Provenance: each value below was estimated by a machine-learned model emulating the named method, and none was calculated or measured. Some random noise has been added.

At the estimated r2SCAN level, the solute segregation energy (energy with the dopant at its preferred interface site less that with it in the semiconductor) for the H_i defect at the interface of Y (hcp) on Si(111) (remark: an idealized interface) is -1.56 eV.
Note on the nearest-neighbour pair of Li occupying one Ge site and one S atom in an interstitial position in germanium: complex binding energy (sum of the two neutral formation energies minus that of the neutral pair) with estimated HSE06 is 2.1 eV.
The value we adopt for the estimated HSE06 pair binding energy (energy of the isolated neutral defects minus that of the neutral pair) of a complex of one P atom in place of a host Ge atom and N substituting for Si at nearest-neighbour separation in SiGe, ordered as zinc blende (the real alloy is random) is about 1.3 eV.
Here the interfacial segregation energy (energy at the preferred interface site, taking the semiconductor interior as zero) for one Ag atom in an interstitial position at the boundary between SiGe(001) and a film of Mg (hcp) (remark: an idealized interface) is given by estimated r2SCAN as -2.8 eV.
The estimated HSE06 value of the trapping energy (energy released when the neutral cluster binds one more neutral interstitial) for an interstitial Al atom trapped by the dopant-decorated vacancy Sn4V in silicon is 2.57 eV.
Result for a single F interstitial trapped by the vacancy-dopant cluster As2V in Ge (Fd-3m), estimated HSE06 level, capture energy (drop in energy on adding one neutral interstitial to the neutral cluster): 1.93 eV.
Next is an extra C atom between lattice sites placed at the LaC2-on-Si(001) interface (remark: an idealized interface), where estimated r2SCAN puts the segregation energy (minimum dopant energy over interface sites minus its energy within the semiconductor) at -3.33 eV.
Density functional theory with estimated HSE06 puts the capture energy (drop in energy on adding one neutral interstitial to the neutral cluster) for a vacancy decorated with one P on adjacent substitutional sites in Ge after capturing the Nb_i defect at 3.31 eV.
Estimated defect-pair binding energy for the nearest-neighbour configuration of a vacant Ge site and the O-on-Si substitution in SiGe, ordered as zinc blende (the real alloy is random) (remark: all defects neutral) (estimated HSE06): 1.61 eV.
Estimated r2SCAN predicts the segregation energy (best interface site versus semiconductor bulk, negative values favour pile-up) for an extra Ag atom between lattice sites at the junction of LaSi2 and Ge(001) (remark: an idealized interface) to be -2.3 eV.
As for the Pd(111)/Pt-ended PtCoO2(0001) (delafossite structure) interface with a sheet density of 6.3e14 O atoms per cm² (remark: this method has passed no lab check, and failed one on pairs that react), the separation energy per unit area (after relaxation, impurity kept on the side that minimizes the energy) with estimated r2SCAN+rVV10 comes out at 3.27 J/m2.
Going by estimated HSE06, the neutral complex binding energy for the 1NN complex of the Cr-on-Mo substitution with an extra Pd atom between lattice sites in bulk 2H-MoS2 should be about 1.1 eV.
The short answer is that the estimated HSE06 binding energy (separated minus paired, all defects neutral) for the nearest-neighbour configuration of Hf at an interstitial site and interstitial Pt in SiGe, ordered as zinc blende (the real alloy is random) is 1.1 eV.
For a cluster of two In and two S substituted next to a vacancy in silicon, the full dissociation energy (cost of separating the cluster into a vacancy and individual dopants, all neutral) expected from estimated HSE06 is about 8.19 eV.
The short answer is that the estimated r2SCAN relaxed separation energy per unit area for the Pd(111)/SrSnO3(001) (orthorhombic perovskite structure) interface after the addition of C impurities at 1.4e15 cm⁻² (remark: not checked against measurements) is 1.3 J/m2.
For Cu(111) deposited over 4.3e14 atoms/cm² of P on TaN-ended TaN(11-21) (ε-TaN structure) (remark: not checked against measurements), estimated r2SCAN gives the relaxed work of separation (cost per unit area of detaching the film, with the impurity on the more favourable face) as 2.17 J/m2.
What does estimated HSE06 give for the pair binding energy of Re on the Ga sublattice in the first coordination shell of interstitial W in zinc-blende GaSb (remark: all defects neutral)? about 2.14 eV.
The estimated HSE06 functional places the pair dissociation energy (energy needed to split the neutral pair into isolated neutral defects) for an extra Ni atom between lattice sites directly beside Li on the Si sublattice in SiGe, ordered as zinc blende (the real alloy is random) at about 2.1 eV.
